Surrogate-model predictions for known or invented materials:

crystal, space group, case, theory, remark, result
Zn(C2H3S2)2·2H2O, C2/c, -, ML-HSE, -, predicted E_gap 4.8 eV
Si0.52Te0.22Zr0.19Ti0.07O2 glass, -, -, ML-r²SCAN, a learned potential made the glass, static k value 9
C5H11O6P, P-1, -, ML-r²SCAN, -, hole effective mass 12 m_e
La2In, P63/mmc, (10-12) face, ML-r²SCAN+rVV10, -, E_vac − E_F 3.2 eV